By comparison, the ML-estimated melting point of P2S3 is 541 K.